Surrogate-model predictions

chalcopyrite AgAlTe₂(101) with a rhombohedral PdCoO₂(011̄5) overlayer by ML-r2SCAN+rVV10 (remark: this method failed a lab check: work of separation) => W_sep 1.5 J/m²
cubic Ir(111) with a hexagonal Nd(0001) overlayer by ML-r2SCAN+rVV10 => W_sep 4.3 J/m²
hexagonal BeO(101̄0) with a cubic LaZn(111) overlayer by ML-r2SCAN+rVV10 (remark: this method failed a lab check: work of separation) => W_sep 1.2 J/m²
cubic LaPd₃(100) with a tetragonal NbAs(103) overlayer by ML-r2SCAN+rVV10 => W_sep 2.7 J/m²
B2 HoMg(100) with an orthorhombic NiGe(001) overlayer by ML-r2SCAN+rVV10 => W_sep 3 J/m²
In(101)/V-terminated V₂AlC(0001) (211 MAX type) interface by ML-r2SCAN+rVV10 (remark: this method has passed no lab check, and failed one on pairs that react) => W_sep 3.1 J/m²
cubic PrN(100) with a triclinic HfZrO₄(001) [baddeleyite (001)] overlayer by ML-r2SCAN+rVV10 => W_sep 1.9 J/m²
tetragonal Mo₅Ge₃(100) with a bcc Li(100) overlayer by ML-r2SCAN+rVV10 => W_sep 2.1 J/m²
P63/mmc Hf(10-10) on I4/mmm Ca4Sb2O(001) by ML-r2SCAN+rVV10 (remark: this method failed a lab check: work of separation) => W_sep 1.5 J/m²
L21 Co₂MnSn(100) with a tetragonal SrGa₄(112) overlayer by ML-r2SCAN+rVV10 => W_sep 3.2 J/m²
cubic NaCl(100) with a hexagonal NdGa₂(101̄2) overlayer by ML-r2SCAN+rVV10 (remark: this method failed a lab check: work of separation) => W_sep 0.5 J/m²
hexagonal MoC(112̄0) with a rock-salt TbAs(100) overlayer by ML-r2SCAN+rVV10 => W_sep 2.3 J/m²
P4/mmm BaNb4O6(001) on P63/mmc Mg(0001) by ML-r2SCAN+rVV10 => W_sep 1 J/m²
I41md NbP(001) on Im-3 IrAs3(110) by ML-r2SCAN+rVV10 (remark: this method failed a lab check: work of separation) => W_sep 3.4 J/m²
cubic Laves phase YPt₂(100) with an orthorhombic IrGe(011) overlayer by ML-r2SCAN+rVV10 => W_sep 3.3 J/m²
Pm-3n Nb3Te(110) on Fm-3m Mg2Si(110) by ML-r2SCAN+rVV10 (remark: this method failed a lab check: work of separation) => W_sep 2.8 J/m²
tetragonal Sr₂ZnN₂(001) with an α-Al(100) overlayer by ML-r2SCAN+rVV10 (remark: this method failed a lab check: work of separation) => W_sep 1.7 J/m²
monoclinic HfS₃(001) with a trigonal Hf₂N₂S(011̄1) overlayer by ML-r2SCAN+rVV10 => W_sep 0.4 J/m²
β-Mo₂N(001) with a cubic Ca(110) overlayer by ML-r2SCAN+rVV10 => W_sep 1.8 J/m²
I4/mcm Zr2Si(101) on Cmmm Ta5B6(010) by ML-r2SCAN+rVV10 => W_sep 4.2 J/m²
I-4 Ni3P(110) on Fd-3m MgCu2(110) by ML-r2SCAN+rVV10 => W_sep 3 J/m²
chalcopyrite CuInTe₂(103) with a rhombohedral HgIn(011̄2) overlayer by ML-r2SCAN+rVV10 (remark: this method failed a lab check: work of separation) => W_sep 0.8 J/m²
monoclinic Ni₃Sn₄(100) with a cubic Nb₃Ge(100) overlayer by ML-r2SCAN+rVV10 => W_sep 3.8 J/m²
trigonal Ti₂O(101̄0) with a hexagonal WC(101̄0) overlayer by ML-r2SCAN+rVV10 => W_sep 6.1 J/m²
Co(0001)/TiC(001) (rock salt type) interface by ML-r2SCAN+rVV10 (remark: this method has passed no lab check, and failed one on pairs that react) => W_sep 3.3 J/m²
tetragonal Bi₂OS₂(001) with a hexagonal CdS(101̄0) overlayer by ML-r2SCAN+rVV10 => W_sep 0.4 J/m²
bcc Na(110) with a tetragonal CuAl₂(211) overlayer by ML-r2SCAN+rVV10 => W_sep 1.2 J/m²
monoclinic CuAl(112̄) with a cubic Pd₁₆S₇(110) overlayer by ML-r2SCAN+rVV10 => W_sep 3.3 J/m²
Ce(111) on TaN(10−10) (tungsten carbide structure) by ML-r2SCAN+rVV10 (remark: this method has passed no lab check, and failed one on pairs that react) => W_sep 3.1 J/m²
hexagonal perovskite Ba₅Nb₄O₁₅(0001) with a cubic Xe(111) overlayer by ML-r2SCAN+rVV10 => W_sep 0.2 J/m²
bcc Cs(100) with a cubic LaSe(100) overlayer by ML-r2SCAN+rVV10 => W_sep 0.3 J/m²
cubic Na₂S(110) with a rhombohedral YOF(0001) overlayer by ML-r2SCAN+rVV10 => W_sep 0.4 J/m²